Note: every value here is a machine-learned estimate of the named method's result; none was calculated or measured. Some random noise has been added.

[ML-estimated DFT-HSE06] The pair binding energy (positive if bound) for neutral pair from neutral constituents for sodium at an interstitial site adjacent to substitutional carbon on the nitrogen site (Na(i)–C(N)) in wurtzite AlN (P63mc) is about 3.9 eV.
For the interfacial work of separation (both surfaces relaxed, impurity retained by the one that binds it more strongly) for the Ir (111)/ZnO (10-10) interface with an amount of nitrogen equivalent to 1/2 ML (remark: not checked against measurements), the ML-estimated DFT-r2SCAN value is 0.5 J/m^2.
Applied to an extra fluorine atom between lattice sites at the interface of Pt7Cu on Si (110) (remark: an idealized interface), ML-estimated DFT-r2SCAN gives the segregation energy (negative when the best interface site is more stable than a site inside the semiconductor) as -0.5 eV.
Within ML-estimated DFT-r2SCAN, the relaxed adhesion energy (work per area to split the interface, minimized over which surface keeps the impurity) for Pt (001) deposited over 0.89 ML of chlorine on Hf-terminated SrHfO3 (010) (remark: not checked against measurements) comes to 0.5 J/m^2.
For reference, the ML-estimated DFT-HSE06 binding energy (positive if they attract) (between neutral defects) for a Cl–Na defect pair (Cl(i)–Na(i)) in silicon-I is about 1.3 eV.
The ML-estimated DFT-HSE06 functional places the binding energy (positive if they attract) (between neutral defects) for a defect pair of a B interstitial and Cr incorporated on the Sc sublattice (Bᵢ–Cr_Sc) in C-type scandia at 1.7 eV.
At the ML-estimated DFT-HSE06 level, the capture energy (drop in energy on adding one neutral interstitial to the neutral cluster) for a single vanadium interstitial held at a vacant site bordered by four B in substitutional positions in germanium (Ge) is about 4.0 eV.
This section concerns the TaC/Ge (110) heterointerface hosting boron on a host lattice site (remark: an idealized interface), whose segregation energy (minimum dopant energy over interface sites minus its energy within the semiconductor) in ML-estimated DFT-r2SCAN is about -0.35 eV.
In this work, the binding energy of the complex (neutral pair from neutral constituents, positive if bound) for a defect pair of La on the Ga site and the W interstitial in alpha-gallium(III) nitride at the ML-estimated DFT-HSE06 level is about 1.0 eV.
Applied to a single silver interstitial at the interface of Si (100) with an overlayer of Pt (fcc) (remark: an idealized interface), ML-estimated DFT-r2SCAN gives the dopant segregation energy (best interface site relative to the semiconductor interior, negative if the interface is preferred) as about -2.7 eV.
For a defect pair of the zinc interstitial and the iron interstitial (Zn_i–Fe_i) in ZB InP, we find the ML-estimated DFT-HSE06 association energy for neutral pair from neutral constituents (energy released on pairing) to be 1.26 eV.
In ML-estimated DFT-r2SCAN, the dopant segregation energy (best interface site relative to the semiconductor interior, negative if the interface is preferred) associated with substitutional indium at the buried interface of Pb-covered SiGe (110) (remark: an idealized interface) is -0.97 eV.
Estimated relaxed film-substrate work of separation for Co (0001) on Li3PO4 (110) with 14.3 atoms of hydrogen per square nanometre where the two meet (remark: this method failed a lab check: a work of adhesion's change between two substrates) (ML-estimated r2SCAN+rVV10): 0.31 J/m^2.
Entry for the In_Si substitutional defect at the interface that Si (100) forms with Ni (remark: an idealized interface): ML-estimated DFT-r2SCAN interfacial segregation energy (energy at the preferred interface site, taking the semiconductor interior as zero) = -2.4 eV.
For reference, the ML-estimated r2SCAN+rVV10 relaxed separation energy per unit area for Co (0001) bonded to rock salt-type TaN (110) with oxygen at 11.0 atoms per nm² in between (remark: this method has passed no lab check, and failed one on pairs that react) is 1.1 J/m^2.
Within ML-estimated DFT-HSE06, the binding energy (positive if they attract) (between neutral defects) for interstitial Li next to interstitial Ni in cubic Y2O3 (Ia-3) comes to 1.23 eV.
In the case of Pd on Ga's site next to interstitial Ti in zinc-blende GaAs (F-43m), the association energy for neutral defects (isolated defects minus complex) from ML-estimated DFT-HSE06 is about 2.2 eV.
